Machine-learning estimates, not calculations

## 4H-SiC (P63mc), Mg on the Si site paired with Zn on the C site
estimated HSE06 results
binding energy for E_F pinned at the conduction band's bottom: -2.1 eV

## monoclinic HfO2 (P21/c), Lu-on-Hf substitution with P occupying one O site as its nearest neighbour
ML-estimated HSE06 results
charge-conserving binding energy for Lu_Hf(-1) + P_O(+2) → Lu_Hf–P_O(+1): 0.79 eV

## wurtzite GaN (P63mc), C on Ga's site next to Te on N's site
estimated HSE06 results
remark: shallow levels aren't counted
energy of the +1/0 transition above the valence band top: 3.07 eV

## diamond cubic Si, Sn occupying one Si site paired with the Mn interstitial at nearest-neighbour distance
surrogate HSE06 results
remark: shallow levels aren't counted
ε(+1/0) above the valence band maximum: 1.03 eV

## theta-Al2O3, Be on Al's site next to interstitial Mn
ML-predicted HSE06 results
remark: shallow levels aren't counted
(+2/+1) level measured from the valence band maximum: 2.03 eV